Estimates, from a fitted model

# ML-estimated elastic stiffness constant C13 [GPa]; ML-estimated total thermal conductivity [W/(m K)]
AgScSe2: 51 1.08
Mg0.98Ni0.02O2H2: 9 14.0
barium bromide chloride: 22 1.05
La0.92Nd0.08F3: 57 2.73
Tl2Ga3AgTe4Se2: 19 0.364
Ga3FePSe8: 25 1.70
Sr(HO)2: 10 8.1
hexagonal In(HO)3 (P63/m): 41 3.88
PSc3(BO3)4: 100 7.7
hexagonal YMn4Cr2Ge6 (P6/mmm): 52 2.87
KN0.6C2.4: 11 3.33
Mo5SiO2: 180 13.1
Ti0.8Nb0.2B1.97: 110 81
Co5Ge3: 100 8.4
tetragonal FePtTaO6 (P42/mnm): 180 7.9